Estimated by a model fitted to DFT

According to ML-predicted HSE06, a Se–N defect pair (Se_O–N_O) in baddeleyite (zirconia) (remark: shallow levels aren't counted) has a transition level above valence band (+3/+1) of 1.69 eV. At the estimated HSE06 level, a Te–Lu defect pair (Te_O–Lu_Ga) in β-gallium oxide (remark: shallow levels aren't counted) shows a transition level above valence band (+2/0) of 1.74 eV. According to ML-predicted HSE06, Se on O's site next to interstitial O in HfO2 [Pca21] (remark: shallow levels aren't counted) has a transition level above valence band (-2/-4) of 5.94 eV. At the estimated HSE06 level, a N–Br defect pair (N_i–Br_Si) in 4H-silicon carbide (remark: shallow levels aren't counted) shows a transition level above valence band (+1/0) of 1.88 eV.